Estimates for ideal, clean interfaces

the cubic thorium mononitride (100)/orthorhombic palladium monosilicide (011) interface was studied in estimated r2SCAN+rVV10, where its interface separation energy equals 2.5 J/m2.

Within estimated r2SCAN+rVV10, Ti-terminated titanium silicon carbide (0001) covered by CuAu (101) (remark: this method has passed no lab check, and failed one on pairs that react) is found to have a work of interfacial separation per unit area of 3.99 J/m2.

Within estimated r2SCAN+rVV10, the tetragonal FeNi (100)/tetragonal Ir3Si (001) interface is found to have an interface separation energy of 4.58 J/m2.

P-3m1 SrZn2As2(0001) on F-43m ZnTe(111)B was studied in estimated r2SCAN+rVV10, where its interface separation energy equals 0.85 J/m2.

Within estimated r2SCAN+rVV10, the hexagonal yttrium fluorosulfide (10-10)/tetragonal zinc germanium arsenide (110) interface is found to have an interface separation energy of 0.68 J/m2.

the tetragonal MnIr (101)/orthorhombic platinum digermanide (110) interface was studied in estimated r2SCAN+rVV10, where its interface separation energy equals 2.73 J/m2.

Within estimated r2SCAN+rVV10, P213 RuSi(100) on P42/mnm ZnSb2O6(100) is found to have an interface separation energy of 2.52 J/m2.

the tetragonal silver gallium sulfide (101)/cubic barium magnesium tungstate (100) interface was studied in estimated r2SCAN+rVV10, where its interface separation energy equals 1.1 J/m2.

the hexagonal SrPd5 (0001)/cubic potassium magnesium fluoride (100) interface was studied in estimated r2SCAN+rVV10 (remark: this method failed a lab check: work of separation), where its interface separation energy equals 0.65 J/m2.

Within estimated r2SCAN+rVV10, P-3m1 Sc2C(01-11) on P63/mmc Dy(0001) is found to have an interface separation energy of 2.21 J/m2.

Within estimated r2SCAN+rVV10, the hexagonal Hf3Al3C5 (0001)/tetragonal yttrium phosphate (100) interface (remark: this method failed a lab check: work of separation) is found to have an interface separation energy of 1.64 J/m2.

Within estimated r2SCAN+rVV10, Pnma MoGe2(001) on I41/amd TbPO4(100) (remark: this method failed a lab check: work of separation) is found to have an interface separation energy of 1.06 J/m2.

Within estimated r2SCAN+rVV10, P63/mmc Ti2InN(0001) on C2/m Nb6C5(11-1) is found to have an interface separation energy of 4.17 J/m2.

Cu(111) on W5Si3(101) (W5Si3 structure) was studied in estimated r2SCAN+rVV10 (remark: this method has passed no lab check, and failed one on pairs that react), where its work of interfacial separation per unit area equals 3.56 J/m2.

the cubic LaPt2 (111)/cubic HfRu (100) interface was studied in estimated r2SCAN+rVV10, where its interface separation energy equals 3.45 J/m2.

Within estimated r2SCAN+rVV10, the orthorhombic Ti6Ge5 (011)/hexagonal thallium (0001) interface is found to have an interface separation energy of 1.65 J/m2.

Within estimated r2SCAN+rVV10, the rhombohedral germanium telluride (11-20)/rhombohedral KYS2 (10-14) interface is found to have an interface separation energy of 0.48 J/m2.

the tetragonal CuAu (001)/cubic radium (110) interface was studied in estimated r2SCAN+rVV10, where its interface separation energy equals 2.01 J/m2.

the cubic Ta3Al2C (100)/orthorhombic Ru2Si (010) interface was studied in estimated r2SCAN+rVV10, where its interface separation energy equals 4.42 J/m2.

the orthorhombic AgCd2GaS4 (010)/cubic lead telluride (111) interface was studied in estimated r2SCAN+rVV10, where its interface separation energy equals 0.35 J/m2.

Fm-3m Pd(100) on R32 Ni3Se2(11-20) was studied in estimated r2SCAN+rVV10, where its interface separation energy equals 3.17 J/m2.

Within estimated r2SCAN+rVV10, I-42d ZnSnSb2(110) on P6222 CrSi2(10-10) is found to have an interface separation energy of 1.97 J/m2.

the cubic Mo3Ga (111)/orthorhombic LaOS (110) interface was studied in estimated r2SCAN+rVV10 (remark: this method failed a lab check: work of separation), where its interface separation energy equals 2.52 J/m2.

Within estimated r2SCAN+rVV10, the tetragonal molybdenum monoboride (001)/tetragonal praseodymium oxyiodide (001) interface (remark: this method failed a lab check: work of separation) is found to have an interface separation energy of 0.3 J/m2.

the cubic platinum (100)/orthorhombic TaNi3 (010) interface was studied in estimated r2SCAN+rVV10, where its interface separation energy equals 5.28 J/m2.

the hexagonal tungsten diselenide (0001)/orthorhombic strontium bismuth tantalate (110) interface was studied in estimated r2SCAN+rVV10, where its interface separation energy equals 0.33 J/m2.

Within estimated r2SCAN+rVV10, P6/mmm HfB2(10-11) on Pm-3m YbIn(110) is found to have an interface separation energy of 2.47 J/m2.

Within estimated r2SCAN+rVV10, the cubic TmMg (100)/tetragonal calcium hydride chloride (001) interface (remark: this method failed a lab check: work of separation) is found to have an interface separation energy of 0.61 J/m2.

the tetragonal titanium trialuminide (001)/tetragonal Sr4As2O (001) interface was studied in estimated r2SCAN+rVV10 (remark: this method failed a lab check: work of separation), where its interface separation energy equals 1.03 J/m2.

the cubic ZrMo2 (111)/cubic aluminum phosphide (110) interface was studied in estimated r2SCAN+rVV10 (remark: this method failed a lab check: work of separation), where its interface separation energy equals 3.15 J/m2.

Within estimated r2SCAN+rVV10, the titanium disilicide (001) (Fddd)/indium monoselenide (0001) (P6_3/mmc) interface (remark: this method failed a lab check: work of separation) is found to have an interface separation energy of 0.55 J/m2.

Within estimated r2SCAN+rVV10, the hexagonal Nb4AlC3 (0001)/cubic LaCd (100) interface is found to have an interface separation energy of 2.64 J/m2.